Surrogate-model predictions

crystal & symmetry & case & theory & migration barrier [eV] \\
\hline
ZrO2 & P42/nmc & S migration by the interstitial mechanism, tetragonal, charge -2 & surrogate HSE06 & 1.28 \\
SiC & P63mc & W migration by the vacancy mechanism, 4H, on C's site, paired with a vacancy of C, charge -2 & ML-HSE06 & 4.23 \\
cuprite Cu2O & - & B_i migration, singly negative & ML-predicted r²SCAN & 1.19 \\
diamond-cubic Ge & - & Ti_i migration, triply positive & ML-r²SCAN & 1.3 \\
bcc Ta & - & H–vacancy pair moving on the Ta sublattice & surrogate r²SCAN & 0.71 \\
monoclinic HfO2 & - & Mn_i migration, singly positive & ML-HSE06 & 3.03 \\
fcc Pt & - & Te–vacancy pair moving on the Pt sublattice & ML-estimated r²SCAN & 1.37 \\
zincblende AlAs & - & Zr_i migration, doubly positive & ML-HSE06 & 1.91 \\
hexagonal La2O3 & - & Pd_i migration, doubly positive & surrogate HSE06 & 1.58 \\
ZnTe & F-43m & Nb migration by the vacancy mechanism, zinc-blende, on Zn's site, paired with a vacancy of Zn, charge +1 & ML-r²SCAN & 1.54 \\
TiO2 & I41/amd & F migration by the interstitial mechanism, anatase, charge +1 & surrogate HSE06 & 1.98 \\
In2O3 & Ia-3 & Ta migration by the vacancy mechanism, bixbyite, on In's site, paired with a vacancy of In, charge -1 & ML-predicted r²SCAN & 3.19 \\
zincblende ZnSe & - & Zr_i migration, net charge 0 & estimated r²SCAN & 1.21 \\
ordered crystalline ZnGaInO4 & - & Bi_i migration, triply positive & ML-predicted r²SCAN & 1.55 \\
GaAs & F-43m & O migration by the vacancy mechanism, zinc-blende, on As's site, paired with a vacancy of As, charge 0 & ML-r²SCAN & 2.64 \\
hexagonal BN & - & Cr_i migration, singly positive & surrogate r²SCAN & 0.32 \\
zincblende CdTe & - & interstitial vanadium diffusion, doubly positive & surrogate HSE06 & 1.01 \\